These calculated values have been blurred a little, so none is exact.

Note on Ti on Si's site next to a vacancy of N in β-Si3N4 (P63/m): binding energy (positive if they attract) (Ti_Si(0) + v_N(+1) → Ti_Si–v_N(+1)) with approximate DFT-HSE06 is 0.71 eV.
Here the binding energy (positive if they attract) (Fermi level at the conduction band's bottom) for a C atom occupying a N lattice site paired with a N-site vacancy in Si₂N₂O (#36) (remark: C_N–v_N can rearrange into a lower defect; v_N can rearrange into a lower defect) is given by approximate DFT-HSE06 as -0.85 eV.
With exchange and correlation described by approximate DFT-HSE06, the binding energy (positive if they attract) (Fermi level at the valence band's top) for a Ga atom occupying a Cd lattice site paired with a Ga atom occupying a Cd lattice site in CdTe is -0.60 eV.
Checked the approximate PBE0 binding energy (positive if they attract) (Cl_O(+3) + La_Zr(+1) → Cl_O–La_Zr(+4)) for a Cl atom occupying an O lattice site paired with a La atom occupying a Zr lattice site in monoclinic ZrO₂ (remark: the host may rearrange around Cl_O(+3); the host may rearrange around La_Zr(+1)) and got about 0.89 eV.
For an Al atom occupying a Si lattice site paired with a B atom occupying a Si lattice site in zircon-type HfSiO₄ (remark: the host may rearrange around Al_Si–B_Si(+1); Al_Si–B_Si can rearrange into a lower defect), the binding energy (positive if they attract) (Al_Si(0) + B_Si(+1) → Al_Si–B_Si(+1)) at the approximate DFT-r2SCAN level of theory is about 0.1 eV.
Turning to a Ga atom occupying an Al lattice site paired with a Zn atom occupying an Al lattice site in AlN, the approximate PBE0 binding energy (positive if they attract) (Ga_Al(0) + Zn_Al(+1) → Ga_Al–Zn_Al(+1)) amounts to -0.24 eV.
We report the approximate DFT-HSE06 binding energy (positive if they attract) (Mg_Al(-1) + Ti_Al(0) → Mg_Al–Ti_Al(-1)) for a Mg atom occupying an Al lattice site paired with a Ti atom occupying an Al lattice site in α-Al₂O₃ (#167) as about -0.1 eV.
The approximate DFT-HSE06 number for the binding energy (positive if they attract) (Fermi level at mid-gap) of Mg on B's site next to Si on B's site in BN (F-43m) is about 0.54 eV.
The approximate DFT-HSE06 result for the binding energy (positive if they attract) (Ti_Hf(-1) + H_i(-1) → Ti_Hf–H_i(-2)) of a Ti atom occupying a Hf lattice site paired with interstitial H in ordered Hf₀.₅Zr₀.₅O₂ (#7, ordered alloy) is about -0.2 eV.
We report the approximate DFT-HSE06 binding energy (positive if they attract) (P_C(+1) + P_C(+1) → P_C–P_C(+2)) for a P atom occupying a C lattice site paired with a P atom occupying a C lattice site in 4H-SiC as about -0.24 eV.
For an Al atom occupying a Si lattice site paired with interstitial F in α-quartz SiO₂ (remark: Al_Si–F_i can rearrange into a lower defect; F_i(+1) can rearrange into a lower defect; F_i can rearrange into a lower defect), approximate DFT-HSE06 gives the binding energy (positive if they attract) (Fermi level at the valence band's top) as 0.53 eV.
When a F atom occupying an O lattice site paired with interstitial H in hafnon (HfSiO₄) is treated with approximate PBE0, the binding energy (positive if they attract) (F_O(+1) + H_i(-1) → F_O–H_i(0)) is about 1.23 eV.
System: a C atom occupying a Si lattice site paired with interstitial Li in quartz (SiO₂) (#154) (remark: C_Si–Li_i can rearrange into a lower defect); functional: approximate DFT-HSE06; binding energy (positive if they attract) (C_Si(0) + Li_i(+1) → C_Si–Li_i(+1)): -0.14 eV.
Method: approximate DFT-r2SCAN; property: binding energy (positive if they attract) (O_N(0) + v_N(-1) → O_N–v_N(-1)); structure: an O atom occupying a N lattice site paired with a N-site vacancy in AlN; value: about 2.20 eV.
Evaluating the binding energy (positive if they attract) (Fermi level at the conduction band's bottom) for Sr on La's site next to a vacancy of Al in rhombohedral LaAlO3 (R-3c) with approximate DFT-HSE06 gives -0.22 eV.
